Estimates, from a fitted model

For each compound: ML-estimated formation energy [eV/atom]; ML-estimated bulk modulus [GPa]; ML-estimated volume per atom [Å³]; ML-estimated thermal conductivity [W/(m K)]; ML-estimated T_m [K]
C$_{2}$CoMgO$_{6}$ is -1.91 119 9.37 5.3 1289
Ge0.2Hf0.8S2 is -1.48 59 21.1 1.9 1582
Pnnm CGa$_{2}$ is 0.13 105 14.26 13 1104
SiZn$_{2}$ is -0.06 77 17.36 9 991
ZnP$_{1.94}$As$_{0.06}$ is -0.37 63 20.0 7.4 1227
Ir$_{2}$O$_{6}$PdZn is -1.00 223 10.90 6.5 1485
R-3m Sr2AsF is -2.37 42.9 25.8 2.1 1698
Ir$_{3}$Lu is -0.59 230 16.32 18 2399
P63/mmc Mo1.64Pt2.36 is -0.30 284 15.01 27 2048
F$_{7}$Fe$_{2}$Na is -2.65 49.3 12.72 3.4 1024
CoMoNd$_{2}$O$_{6}$ is -2.79 154 12.20 2.5 1878
MoO$_{5}$Se is -1.46 34.5 14.14 2.2 779
H$_{5}$N$_{2}$Na is -0.27 14.0 9.74 3.2 422
Cl$_{4}$O$_{2}$Si$_{6}$ is -1.10 20.4 22.7 4.0 765
Ag$_{0.3}$In$_{1.7}$ is -0.03 46.6 24.6 50 433
ClPS is -0.50 11.8 25.1 2.7 404
GaH$_{2}$ is 0.05 11.8 13.84 6.9 309
Mo2S5 is -0.73 43.1 19.37 11 1156
P63/mmc AlHg4 is -0.04 43.8 22.3 17 439
Ag$_{3}$N$_{3}$O$_{4}$Sn$_{4}$ is -0.61 94 14.84 3.5 1166
AgH$_{2}$N is 0.08 25.1 11.26 2.1 501
Ce$_{3}$Si is -0.49 37.7 27.6 4.4 1270
europium hafnate is -3.71 180 13.28 2.8 2520
indium dichloride is -1.19 16.3 29.2 1.2 525
Sn$_{2}$Te$_{3}$ is -0.25 31.6 31.3 5.2 784
Pnma B$_{3}$Mn$_{7}$ is -0.31 223 9.39 10 1691
Pb$_{4}$Y$_{5}$ is -0.67 57 28.7 3.3 1631
SbPt2 is -0.36 178 17.68 14 1429
C$_{3}$Zn$_{2}$ is 0.31 104 12.15 7.3 1374
Br$_{3}$F$_{10}$GdO is -1.79 18.7 16.65 1.0 449
CrO$_{6}$S is -1.38 18.3 14.00 3.4 464
K2F6C6O7 is -1.62 15.2 13.10 1.7 448